These calculated values have been blurred a little, so none is exact

When tantalum substituting for hafnium beside tin replacing a hafnium atom in monoclinic HfO2 is calculated with approximate HSE06 (remark: some electrons of Sn_Hf–Ta_Hf(-2) may be the host's own; some electrons of Sn_Hf–Ta_Hf(-3) may be the host's own), the (-2/-3) level measured from the valence band maximum is 4.58 eV.